Surrogate-model predictions

ML-estimated HSE06 gives S on P's site next to interstitial Ni in zinc-blende InP a binding energy (positive if they attract) (Fermi level at the valence band's top) of -0.67 eV.
ML-predicted HSE06 gives interstitial Mn adjacent to interstitial O in β-Si3N4 a charge-conserving binding energy for Mn_i(+1) + O_i(-2) → Mn_i–O_i(-1) of 2.27 eV.
ML-predicted HSE06 predicts that interstitial C next to interstitial Cu in C (Fd-3m) has a binding energy of the pair in charge state 0 of 3.78 eV.
ML-predicted HSE06 predicts that Cd on Zn's site next to La on Ga's site in InGaZnO4 (P2/m) (an ordered alloy) has a complex binding energy for total charge +1 of 0.13 eV.
surrogate HSE06 predicts that a Ca atom occupying a Ti site paired with Ta at a Ti site in anatase (TiO2) has an energy gain upon Ca_Ti(+1) + Ta_Ti(+1) → Ca_Ti–Ta_Ti(+2) of -0.04 eV.
ML-estimated HSE06 predicts that substitutional Mo on the W sublattice next to a Re atom occupying a W site in bulk 2H-WSe2 has a pair binding energy (Mo_W(0) + Re_W(-1) → Mo_W–Re_W(-1)) of -0.16 eV.
estimated HSE06 predicts that a Mn_Al substitution paired with phosphorus replacing an aluminum atom in 2H-AlN has a binding energy of the complex formed via Mn_Al(+1) + P_Al(+2) → Mn_Al–P_Al(+3) of -0.79 eV.
ML-HSE06 predicts that Mg replacing an Al atom next to an extra, interstitial C atom in α-Al2O3 has a binding energy when E_F lies at the valence band's top of 1.34 eV.
ML-HSE06 gives a La atom occupying a Mg site next to a V_Mg vacancy in MgO (Fm-3m) a binding energy for La_Mg(+1) + v_Mg(-1) → La_Mg–v_Mg(0) of 0.96 eV.
ML-HSE06 predicts that one W atom in place of a host Ga atom paired with the O_N substitutional defect at nearest-neighbour distance in wurtzite GaN has a neutral-state association energy of 0.61 eV.
surrogate HSE06 gives a complex of a beryllium atom occupying a gallium site and an extra, interstitial iron atom in cubic GaP an energy released by the reaction Be_Ga(-1) + Fe_i(0) → Be_Ga–Fe_i(-1) of 0.19 eV.
estimated HSE06 gives the Cl_O-Mn_Ga pair in beta-Ga2O3 a reaction energy gain for Cl_O(+1) + Mn_Ga(0) → Cl_O–Mn_Ga(+1) of 0.13 eV.
ML-estimated HSE06 gives Ca on Zr's site next to Si on O's site in monoclinic ZrO2 (P21/c) a binding energy with pair and constituents neutral of 4.86 eV.
ML-predicted HSE06 gives the Be_Si-F_O pair in Si2N2O (Cmc21) a binding energy (positive if they attract) (Fermi level at the valence band's top) of 1.26 eV.
estimated HSE06 gives a complex of an aluminum atom occupying a gallium site and strontium substituting for gallium in zinc-blende GaAs (F-43m) an energy gain upon Al_Ga(0) + Sr_Ga(+1) → Al_Ga–Sr_Ga(+1) of 0.12 eV.
surrogate HSE06 gives a complex of a Sn_W substitution and a Fe atom at an interstitial site in bulk 2H-WS2 a pair binding energy at total charge -1 of 1.14 eV.
surrogate HSE06 gives an extra Cu atom between lattice sites and an extra Fe atom between lattice sites on neighbouring sites in bixbyite In2O3 a fixed-charge binding energy (q = +2) of -0.03 eV.
ML-estimated HSE06 predicts that interstitial Be next to interstitial N in alpha-quartz GeO2 has a binding energy (positive if they attract) (between neutral defects) of 4.57 eV.
ML-predicted HSE06 gives the nearest-neighbour configuration of substitutional Cl on the O site and the V_Sc defect in bixbyite Sc2O3 a binding energy of the complex formed via Cl_O(+1) + v_Sc(+1) → Cl_O–v_Sc(+2) of 2.22 eV.
ML-HSE06 gives Ca on Mo's site next to P on S's site in 2H-MoS2 (P63/mmc) an energy released by the reaction Ca_Mo(0) + P_S(-1) + 2 h⁺ → Ca_Mo–P_S(+1) of 1.24 eV.
surrogate HSE06 gives a complex of P on the Si site and an extra, interstitial H atom in silicon a reaction energy gain for P_Si(+1) + H_i(-1) → P_Si–H_i(0) of 0.95 eV.
estimated HSE06 gives a complex of C in place of one Zn atom and a P atom occupying a Te site in ZnTe (F-43m) a binding energy of the neutral pair of 1.29 eV.
surrogate HSE06 gives gallium in place of one zirconium atom beside a Fe_Si substitution in zircon, ZrSiO4 a pair binding energy (Fe_Si(-2) + Ga_Zr(-1) → Fe_Si–Ga_Zr(-3)) of -0.31 eV.
ML-estimated HSE06 gives substitutional S on the O site immediately neighbouring interstitial Fe in C-type Y2O3 a fixed-charge binding energy (q = +1) of 0.3 eV.
ML-estimated HSE06 gives Lu on Hf's site next to Mg on Hf's site in polar orthorhombic HfO2 a binding energy of the -1 complex of 0.6 eV.
surrogate HSE06 predicts that N on Se's site next to Si on Zn's site in zinc-blende ZnSe has a defect-pair binding energy for N_Se(-1) + Si_Zn(+2) → N_Se–Si_Zn(+1) of 1.34 eV.
ML-HSE06 predicts that the Sn_Ge-Zn_Ge pair in SiGe, ordered as zinc blende (the real alloy is random) has a binding energy (positive if they attract) (Sn_Ge(0) + Zn_Ge(-2) → Sn_Ge–Zn_Ge(-2)) of -0.01 eV.
estimated HSE06 gives the V_Ge-C_i complex in diamond-cubic Ge (Fd-3m) a binding energy for v_Ge(-2) + C_i(0) → v_Ge–C_i(-2) of 2.38 eV.
ML-estimated HSE06 predicts that a single Sn atom replacing C in the first coordination shell of Cl substituting for C in 3C-SiC (F-43m) has a binding energy (positive if they attract) (Cl_C(+1) + Sn_C(0) → Cl_C–Sn_C(+1)) of 0.15 eV.
ML-estimated HSE06 gives substitutional O on the As sublattice next to a N_i interstitial in cubic BAs (F-43m) a fixed-charge binding energy (q = -1) of 1.69 eV.
ML-predicted HSE06 gives a nearest-neighbor pair of interstitial cobalt and silicon on the zinc site in B4 ZnO a complex binding energy for total charge +3 of -1.23 eV.
estimated HSE06 gives Cl substituting for Te paired with a Li_Cd substitution in zinc-blende CdTe a charge-neutral pair binding energy of 2.17 eV.